Estimates for ideal, clean interfaces

| compound | functional | remark | work of separation [J/m²] |
|---|---|---|---|
| PtSi(011)/CuBS2(101) | ML-estimated r2SCAN+rVV10 | this method failed a lab check: work of separation | 1.67 |
| Cr(100)/bcc W(100) | ML-estimated r2SCAN+rVV10 | - | 4.21 |
| MgSiAs2(110)/AgGaSe2(110) | ML-estimated r2SCAN+rVV10 | - | 1.25 |
| LaPb3(100)/ZnAs2(100) | ML-estimated r2SCAN+rVV10 | this method failed a lab check: work of separation | 0.92 |
| B-terminated aluminium diboride-structured ScB2(0001)–Hf(0001) interface | ML-estimated r2SCAN+rVV10 | this method has passed no lab check, and failed one on pairs that react | 7.79 |
| NbIr(100)/Ba2Bi2O5(10-1) | ML-estimated r2SCAN+rVV10 | this method failed a lab check: work of separation | 2.39 |
| Ca2GeO4(100)/triclinic HfZrO4(101) [baddeleyite (-101)] | ML-estimated r2SCAN+rVV10 | - | 2.06 |
| AgGaS2(101)/AlInP2(100) [zincblende (110)] | ML-estimated r2SCAN+rVV10 | - | 0.88 |
| B-terminated aluminium diboride-structured MgB2(10−14)–CuPd(110) interface | ML-estimated r2SCAN+rVV10 | this method has passed no lab check, and failed one on pairs that react | 2.94 |
| Sb(0001)/rhombohedral Ga2O3(0001) | ML-estimated r2SCAN+rVV10 | this method failed a lab check: work of separation | 0.47 |
| Ti3InN(100)/Ge(100) | ML-estimated r2SCAN+rVV10 | this method failed a lab check: work of separation | 3.57 |
| Ti2O(0001)/Ti3AlC2(0001) | ML-estimated r2SCAN+rVV10 | - | 4.42 |
| Mo3Ga(100)/Al(100) | ML-estimated r2SCAN+rVV10 | - | 4.07 |
| TaC(100)/Ta(110) | ML-estimated r2SCAN+rVV10 | - | 4.2 |
| Au(100)/Cd(10-10) | ML-estimated r2SCAN+rVV10 | - | 2.28 |
| CoSi2(110)/TmOI(001) | ML-estimated r2SCAN+rVV10 | this method failed a lab check: work of separation | 0.35 |
| FeAl3Si2(100)/Te(10-10) | ML-estimated r2SCAN+rVV10 | this method failed a lab check: work of separation | 0.82 |
| Pa(110)/TiRe(111) | ML-estimated r2SCAN+rVV10 | - | 5.54 |
| P63/mmc Co(10-10) on Pm-3m AuZn(100) | ML-estimated r2SCAN+rVV10 | - | 3.15 |
| Pm-3m Sr3SnO(100) on P21212 Pd7Se4(100) | ML-estimated r2SCAN+rVV10 | - | 2.22 |
| Ni3N(11-21)/hexagonal Co(0001) | ML-estimated r2SCAN+rVV10 | - | 3.95 |
| calcite-structured MgCO3(10−14)–Au(111) interface | ML-estimated r2SCAN+rVV10 | this method failed a lab check: a work of adhesion's change between two substrates | 0.45 |
| PrCd(110)/Th2N2Te(103) | ML-estimated r2SCAN+rVV10 | this method failed a lab check: work of separation | 1.16 |
| TiRu(111)/Re(10-10) | ML-estimated r2SCAN+rVV10 | - | 4.65 |